Predictions of a model fitted to DFT.

ML-r²SCAN with HSE06 band edges run on c-BN(110)/ReO3 interface (remark: this method failed a lab check) finished: electron Schottky barrier = 4.35 eV
ML-r²SCAN with HSE06 band edges run on InAlAs2(110)/CoGa3 interface (remark: this method failed a lab check) finished: electron Schottky barrier = 0.56 eV
ML-r²SCAN with HSE06 band edges run on ScAg on 6H-SiC(000-1) (remark: this method failed a lab check) finished: electron Schottky barrier = 1.14 eV
ML-r²SCAN with HSE06 band edges run on GaP(110)/Zr3In interface (remark: this method failed a lab check) finished: electron Schottky barrier = 1.06 eV
ML-r²SCAN with HSE06 band edges run on ErZn12 on SiGe(001) (remark: this method failed a lab check; 4f levels left out) finished: electron Schottky barrier = 0.51 eV
ML-r²SCAN with HSE06 band edges run on InP(110)/PdPb2 interface (remark: this method failed a lab check) finished: electron Schottky barrier = 0.43 eV
ML-r²SCAN with HSE06 band edges run on Ge(110)/MgAu interface (remark: this method failed a lab check) finished: electron Schottky barrier = 0.65 eV
ML-r²SCAN with HSE06 band edges run on Si(111)/Fe3Pt interface (remark: this method failed a lab check) finished: electron Schottky barrier = 0.58 eV
ML-r²SCAN with HSE06 band edges run on HfZn2 on H-terminated diamond(111) (remark: this method failed a lab check) finished: electron Schottky barrier = 4.82 eV
ML-r²SCAN with HSE06 band edges run on SiGe(100)/Cr3Si interface (remark: this method failed a lab check) finished: electron Schottky barrier = 0.68 eV
ML-r²SCAN with HSE06 band edges run on ZnO(10-10)/TiPt8 interface (remark: this method failed a lab check) finished: electron Schottky barrier = -0.03 eV
ML-r²SCAN with HSE06 band edges run on SiGe(110)/ScNiSi interface (remark: this method failed a lab check) finished: electron Schottky barrier = 0.53 eV
ML-r²SCAN with HSE06 band edges run on AlGaAs2(001)/ZrAs interface (remark: this method failed a lab check) finished: electron Schottky barrier = 0.97 eV
ML-r²SCAN with HSE06 band edges run on Si(100)/Co2Si interface (remark: this method failed a lab check) finished: electron Schottky barrier = 0.59 eV
ML-r²SCAN with HSE06 band edges run on β-Ga2O3(010)/YIr interface (remark: this method failed a lab check) finished: electron Schottky barrier = 0.14 eV
ML-r²SCAN with HSE06 band edges run on O-terminated diamond(100)/VIr3 interface (remark: this method failed a lab check) finished: electron Schottky barrier = 3.35 eV
ML-r²SCAN with HSE06 band edges run on AlSb(110)/Nb3In interface (remark: this method failed a lab check) finished: electron Schottky barrier = 0.86 eV
ML-r²SCAN with HSE06 band edges run on Ge(110)/Re interface (remark: this method failed a lab check) finished: electron Schottky barrier = 0.46 eV
ML-r²SCAN with HSE06 band edges run on GaAs(110)/Zr3Si2 interface (remark: this method failed a lab check) finished: electron Schottky barrier = 0.51 eV
ML-r²SCAN with HSE06 band edges run on RhIn on CdTe(001) (remark: this method failed a lab check) finished: electron Schottky barrier = 0.37 eV
ML-r²SCAN with HSE06 band edges run on β-Ga2O3(100)/PtTe interface (remark: this method failed a lab check) finished: electron Schottky barrier = 1.06 eV
ML-r²SCAN with HSE06 band edges run on SiGe(110)/Mo3Ga interface (remark: this method failed a lab check) finished: electron Schottky barrier = 0.61 eV
ML-r²SCAN with HSE06 band edges run on AgZn on Si(001), with segregated W (remark: this method failed a lab check) finished: electron Schottky barrier = 0.59 eV
ML-r²SCAN with HSE06 band edges run on CdSe(000-1)/Hf3Ge2 interface (remark: this method failed a lab check) finished: electron Schottky barrier = 0.09 eV
ML-r²SCAN with HSE06 band edges run on PtBi2 on ZnO(0001) (remark: this method failed a lab check) finished: electron Schottky barrier = -0.46 eV
ML-r²SCAN with HSE06 band edges run on diamond(100)/ScP interface (remark: this method failed a lab check) finished: electron Schottky barrier = 4.19 eV
ML-r²SCAN with HSE06 band edges run on Ge(111)/ErSi interface (remark: this method failed a lab check; 4f levels left out) finished: electron Schottky barrier = 0.46 eV
ML-r²SCAN with HSE06 band edges run on AlGaN2(000-1)/Pd2As interface (remark: this method failed a lab check) finished: electron Schottky barrier = 2.99 eV
ML-r²SCAN with HSE06 band edges run on LaZn on InAlAs2(001) (remark: this method failed a lab check) finished: electron Schottky barrier = 0.12 eV
ML-r²SCAN with HSE06 band edges run on AlGaN2(0001)/ScIn3 interface (remark: this method failed a lab check) finished: electron Schottky barrier = 1.74 eV
ML-r²SCAN with HSE06 band edges run on O-terminated diamond(111)/ScGe interface (remark: this method failed a lab check) finished: electron Schottky barrier = 3.79 eV
ML-r²SCAN with HSE06 band edges run on NbCr2 on AlGaN2(000-1) (remark: this method failed a lab check) finished: electron Schottky barrier = 1.50 eV